| formula | theory | remark | Φ<sub>Bn</sub> [eV] |
|---|---|---|---|
| ScAl<sub>3</sub> deposited on diamond(110) | ML-r²SCAN with HSE06 band edges | this method failed a lab check | 4.29 |
| TiIr<sub>3</sub> deposited on β-Ga<sub>2</sub>O<sub>3</sub>(001) | ML-r²SCAN with HSE06 band edges | this method failed a lab check | 0.36 |
| Y on c-BN(001) | ML-r²SCAN with HSE06 band edges | this method failed a lab check | 3.45 |
| TaPt<sub>3</sub> deposited on SiGe(100) | ML-r²SCAN with HSE06 band edges | this method failed a lab check | 0.75 |
| Y<sub>5</sub>Ge<sub>3</sub> deposited on InGaP<sub>2</sub>(001) | ML-r²SCAN with HSE06 band edges | this method failed a lab check | 0.56 |
| NbB deposited on InAlAs<sub>2</sub>(001) | ML-r²SCAN with HSE06 band edges | this method failed a lab check | 0.63 |
| VPt<sub>3</sub> deposited on H-terminated diamond(110) | ML-r²SCAN with HSE06 band edges | this method failed a lab check | 4.91 |
| La on c-BN(001) | ML-r²SCAN with HSE06 band edges | this method failed a lab check | 3.59 |
| ZrRu<sub>2</sub> deposited on O-terminated diamond(110) | ML-r²SCAN with HSE06 band edges | this method failed a lab check | 3.52 |
| Pt deposited on AlGaN<sub>2</sub>(0001) | ML-r²SCAN with HSE06 band edges | this method failed a lab check | 2.54 |
| TaAl3 on BAs(001) | ML-r²SCAN with HSE06 band edges | this method failed a lab check | 1.14 |
| NiAs<sub>2</sub> deposited on AlGaAs<sub>2</sub>(001) | ML-r²SCAN with HSE06 band edges | this method failed a lab check | 1.11 |
| ScPd deposited on AlSb(001) | ML-r²SCAN with HSE06 band edges | this method failed a lab check | 0.76 |
| AuGa<sub>2</sub> deposited on InGaAs<sub>2</sub>(110) | ML-r²SCAN with HSE06 band edges | this method failed a lab check | 0.08 |
| Sc<sub>5</sub>Pb<sub>3</sub> deposited on ZnO(0001) | ML-r²SCAN with HSE06 band edges | this method failed a lab check | -0.59 |
| RhBi deposited on ZnO(000-1) | ML-r²SCAN with HSE06 band edges | this method failed a lab check | 0.88 |